Estimated by a model fitted to DFT

hexagonal YSi2(10-10) deposited on WB(112)
functional: surrogate r2SCAN+rVV10
work of interfacial separation: 2.67 J/m2

CuAu3(110) deposited on SiO2(100) [P41212]
functional: surrogate r2SCAN+rVV10
remark: this method failed a lab check: work of separation
work of interfacial separation: 1.71 J/m2

CuS(0001) deposited on Pd3Sn(111)
functional: surrogate r2SCAN+rVV10
work of interfacial separation: 1.66 J/m2

CrB(111) deposited on Ir(100)
functional: surrogate r2SCAN+rVV10
work of interfacial separation: 5.44 J/m2

ZnSiO3(100) deposited on TaBO4(110)
functional: surrogate r2SCAN+rVV10
work of interfacial separation: 1.24 J/m2

C2/m TaAs2(10-1) on P63/mmc Pt2Si3(0001)
functional: surrogate r2SCAN+rVV10
work of interfacial separation: 1.56 J/m2

Fm-3m Rb2TeCl6(110) on Fm-3m ThO2(111)
functional: surrogate r2SCAN+rVV10
work of interfacial separation: 0.3 J/m2

P6422 TaSi2(0001) on Im-3m Fe(111)
functional: surrogate r2SCAN+rVV10
work of interfacial separation: 4.42 J/m2

Pt2Si3(0001) deposited on La2O2S(0001)
functional: surrogate r2SCAN+rVV10
remark: this method failed a lab check: work of separation
work of interfacial separation: 1.95 J/m2

Nb2B3(010) deposited on HgCdTe2(100) [zincblende (110)]
functional: surrogate r2SCAN+rVV10
remark: this method failed a lab check: work of separation
work of interfacial separation: 2.2 J/m2

Fm-3m TaN(100) on P6/mmm VB2(10-11)
functional: surrogate r2SCAN+rVV10
work of interfacial separation: 3.17 J/m2

CaZn2P2(0001) deposited on PbI2(0001)
functional: surrogate r2SCAN+rVV10
work of interfacial separation: 0.22 J/m2

Cd(0001) deposited on LuIr2(111)
functional: surrogate r2SCAN+rVV10
work of interfacial separation: 2.64 J/m2

P63/mmc Nb2AlC(0001) on I-42m Cu2HgGeS4(110)
functional: surrogate r2SCAN+rVV10
remark: this method failed a lab check: work of separation
work of interfacial separation: 3.22 J/m2

ZnSiO3(110) deposited on BaSe(100)
functional: surrogate r2SCAN+rVV10
work of interfacial separation: 0.89 J/m2

Pnma GdScO3(100) on R-3 CaSnO3(10-14)
functional: surrogate r2SCAN+rVV10
work of interfacial separation: 2.47 J/m2